Neural-network predictions (not calculations):

crystal	space group	theory	adsorption energy of Cl by RPBE [eV]
Mg$_{9}$SnMo$_{2}$(105)	#139	ML-RPBE	-1.96